{"formula": "AuIn(110) surface", "sg": "#221", "xc": "ML-RPBE", "RPBE-calculated chlorine adsorption energy ΔE_Cl* [eV]": -0.48}